Throughout this document, values are a machine-learned model's estimates of what the named functional would produce, not calculations or measurements. Some random noise has been added.

Modelling Br substituting for As immediately neighbouring Re occupying one Ga site in In0.5Ga0.5As, with In and Ga in alternate (001) planes (the real alloy is mostly random) with surrogate HSE06, one finds that the association energy (energy released on pairing, with all species neutral) is -0.34 eV.
In this work, the relaxed work of separation (cost per unit area of detaching the film, with the impurity on the more favourable face) for a film of Rh(001) on spinel-type ZnGa2O4(001) with 4.3e14 atoms/cm² of C at the interface (remark: not checked against measurements) at the surrogate r2SCAN level is about 0.63 J/m².
The predicted interstitial trapping energy for the complex formed when Nb at an interstitial site joins a complex of one vacancy and three P on adjoining lattice sites in Si (Fd-3m) (remark: all defects neutral), using surrogate HSE06, is 2.2 eV.
Method: surrogate r2SCAN; property: solute segregation energy (energy with the dopant at its preferred interface site less that with it in the semiconductor); structure: an interstitial Li atom at the plane of contact between YGe and Si(110) (remark: an idealized interface); value: about -0.5 eV.
The value we adopt for the surrogate HSE06 neutral-pair binding energy of interstitial Cr and Pt on a host lattice site side by side in Ge (Fd-3m) is about 1.6 eV.
If surrogate HSE06 is used for a vacancy with three Be and one Sn on neighbouring lattice sites in Ge, the resulting total binding energy (energy released on assembling the neutral cluster from isolated neutral defects) is 2.9 eV.
The predicted segregation energy (negative when the best interface site is more stable than a site inside the semiconductor) for the YSb/Si(001) interface with the S_Si substitutional defect (remark: an idealized interface), using surrogate r2SCAN, is about -2.82 eV.
Within the surrogate HSE06 approximation, the association energy (energy released on pairing, with all species neutral) for an extra Pd atom between lattice sites and interstitial Co in adjacent positions in the zinc-blende InP lattice takes the value 0.66 eV.
For the Nb(110)/S-ended 211 MAX-type Ti2SC(0001) interface after the addition of F at 7.9 atoms per nm² (remark: this method has passed no lab check, and failed one on pairs that react), we find the surrogate r2SCAN+rVV10 relaxed adhesion energy (work per area to split the interface, minimized over which surface keeps the impurity) to be 0.62 J/m².
Our surrogate HSE06 estimate of the pair stabilization energy (energy saved by combining two neutral defects into a neutral complex) for the nearest-neighbour configuration of Pd on a host lattice site and a single Co interstitial in silicon is 1.69 eV.
The table lists the surrogate r2SCAN interfacial work of separation for Tl(0001) on KBr(001) (rock salt structure) with C at an areal density of 7.0 nm^-2 trapped beneath the film (remark: not checked against measurements) as 0.03 J/m2.
In the surrogate r2SCAN description of one Ag atom in an interstitial position at the interface of VGe2 on Si(111) (remark: an idealized interface), the segregation energy (final minus initial energy as the dopant leaves the semiconductor interior for the best interface site) is about -2.02 eV.
